Estimated by a model fitted to DFT

When the P-on-Mg substitution and Sr occupying one Mg site on neighbouring sites in MgO (Fm-3m) is calculated with ML-HSE06 (remark: shallow levels aren't counted), the E_C − ε(+1/-1) is 1.35 eV.
When the Hf_O substitutional defect immediately neighbouring one Nb atom in place of a host Hf atom in monoclinic HfO2 (P21/c) is calculated with ML-predicted HSE06 (remark: shallow levels aren't counted), the transition level below conduction band (+4/+3) is 3.05 eV.
We ran ML-predicted HSE06 on Fe substituting for Zn adjacent to the Mn_Zn substitutional defect in InGaZnO4 (P2/m) (an ordered alloy) (remark: shallow levels aren't counted) and found that its charge transition level (+1/0) below the conduction band minimum is 0.71 eV.
When Ga at an O site beside substitutional Cl on the O sublattice in hexagonal La2O3 (P-3m1) is calculated with ML-HSE06 (remark: shallow levels aren't counted), the CBM-referenced depth of ε(+4/+2) is 2.67 eV.
When the Sr_Si-O_i complex in β-Si3N4 is calculated with ML-estimated HSE06 (remark: shallow levels aren't counted), the transition level below conduction band (+2/+1) is 5.67 eV.
When B on the Ge sublattice and Be on the Ge sublattice on neighbouring sites in quartz-type GeO2 is calculated with ML-estimated HSE06 (remark: shallow levels aren't counted), the -2/-3 transition level relative to the CBM (downward) is 1.43 eV.
When Ag on Si's site next to C on O's site in α-quartz SiO2 is calculated with surrogate HSE06 (remark: shallow levels aren't counted), the +2/+1 thermodynamic level below the CBM is 5.8 eV.
We ran surrogate HSE06 on a nearest-neighbor pair of Ta at a Ca site and Nb on the Ca site in fluorite CaF2 (remark: shallow levels aren't counted) and found that its transition level below conduction band (+2/+1) is 2.75 eV.